1. monoclinic MoMgLiN3 (space group Cc): ML-DFT-r2SCAN m_e* 1.29 m_0
2. amorphous Y60Ta40 oxynitride with 12% N: ML-DFT-r2SCAN (remark: a learned potential made the glass) formation energy -3.09 eV atom⁻¹
3. monoclinic Au2Cu6Ga6Mn3S16 (space group C2): ML-r2SCAN and r2SCAN+rVV10 static dielectric constant ε_0 10.9
4. bilayer MnTe2: ML-r2SCAN+rVV10 (remark: this method failed a lab check) interlayer separation energy 0.384 J/m²
5. tetragonal YPO4 (yttrium(III) phosphate) (space group I41/amd): ML-DFT-r2SCAN static dielectric constant ε_0 8.5
6. orthorhombic Cd6Cs6Te11 (space group Pbam): ML-DFT-HSE06 high-frequency dielectric constant 5.83
7. orthorhombic barium disilicate, F substitutional on O, in the growth that favours it most: ML-r2SCAN with HSE06 band edges (remark: further charges may be stable) defect formation enthalpy with the Fermi energy at midgap 0.09 eV
8. ZnSe1−xTex (x = 0.125)/In0.6875Ga0.3125As0.5625P0.4375, (110) orientation, at the in-plane lattice constant of GaAs: ML-HSE06+SOC (remark: this method failed a lab check) conduction band step from ZnSe0.875Te0.125 to In0.6875Ga0.3125As0.5625P0.4375 -0.37 eV
9. tetragonal GeNi12 (space group I4/mmm): ML-DFT-r2SCAN bulk modulus K 208 GPa
10. sodium niobate/BaxSr1−xZrO3 (x = 0.5), (001) orientation, at the in-plane lattice constant of NaNbO3: an ML model of a dielectric-dependent hybrid+SOC (remark: this method failed a lab check) conduction band step from NaNbO3 to Ba0.5Sr0.5ZrO3 1.84 eV
11. rhombohedral LaTlSe2 (space group R-3m): ML-r2SCAN+rVV10 m_e* 1.20 m_0
12. monoclinic In2BeSe2S2 (space group C2): ML-DFT-HSE06 high-frequency dielectric constant 6.02